ML estimates:

According to ML-HSE06, a La dopant on an Ag site in triclinic Ag$_{10}$Si$_{4}$O$_{13}$ in P-1 (remark: further charges may be stable) has a transition level above valence band (+1/0) of 1.58 eV. According to ML-r²SCAN with HSE06 band edges, a vacant Y site in monoclinic Ba$_{4}$YIr$_{3}$O$_{12}$ in C2/m (remark: further charges may be stable) has a transition level above valence band (+1/0) of 0.39 eV. At the ML-r²SCAN+rVV10 with HSE06 band edges level, Mo on As's site in OsAsS in P21 (remark: further charges may be stable) shows a transition level above valence band (+1/0) of 0.73 eV. At the ML-DD-RSH-CAM level, a native P interstitial in tetragonal Mg$_{9}$Sb$_{2}$PN$_{3}$ in P4/mmm (remark: further charges may be stable) shows a transition level above valence band (+1/0) of 0.71 eV. At the ML-r²SCAN with HSE06 band edges level, Pr on Cu's site in YCuOSe in P4/nmm (remark: further charges may be stable; 4f levels left out) shows a transition level above valence band (+1/0) of 1.68 eV. According to ML-HSE06, a native O interstitial in monoclinic Y$_{4}$Sc$_{2}$O$_{9}$ in P2$_{1}$/c (remark: further charges may be stable) has a transition level above valence band (+1/0) of 0.75 eV. According to ML-HSE06, an Al dopant on a Zn site in rhombohedral AsZnPO in R-3m (remark: further charges may be stable) has a transition level above valence band (+1/0) of 0.96 eV. At the ML-HSE06 level, a Ge dopant on a B site in cubic boron monoarsenide in F-43m (remark: further charges may be stable) shows a transition level above valence band (+1/0) of 1.81 eV. According to ML-HSE06, a Co dopant on a Cu site in sulvanite-type copper vanadium selenide (remark: further charges may be stable) has a transition level above valence band (+1/0) of 0.21 eV. At the ML-HSE06 level, a Li dopant on a Zn site in tetragonal ordered Mg$_{0.5}$Zn$_{0.5}$S in P-4m2 (remark: further charges may be stable) shows a transition level above valence band (+1/0) of 0.27 eV. According to ML-r²SCAN with HSE06 band edges, a W dopant on a Ta site in monoclinic Ca$_{2}$TlTaO$_{6}$ in Pc (remark: further charges may be stable) has a transition level above valence band (+1/0) of 3.18 eV. According to ML-DD-RSH-CAM, an As dopant on a S site in triclinic tantalum trisulphide in P-1 (remark: further charges may be stable) has a transition level above valence band (+1/0) of 0.51 eV. At the ML-r²SCAN level, a native O interstitial in monoclinic zirconium oxide in P2$_{1}$/c (remark: further charges may be stable) shows a transition level above valence band (+1/0) of 0.89 eV. According to ML-r²SCAN with HSE06 band edges, a Si dopant on a Ba site in monoclinic Ba$_{7}$ZnSb$_{4}$P$_{22}$ in P2$_{1}$ (remark: further charges may be stable) has a transition level above valence band (+1/0) of 0.43 eV. At the ML-r²SCAN+rVV10 with HSE06 band edges level, interstitial Mg in MgSeO3 in P21/m (remark: further charges may be stable) shows a transition level above valence band (+1/0) of 2.89 eV. According to ML-HSE06, a Ce dopant on a Sr site in orthorhombic Sr$_{3}$GeO in Pnma (remark: further charges may be stable) has a transition level above valence band (+1/0) of 0.55 eV.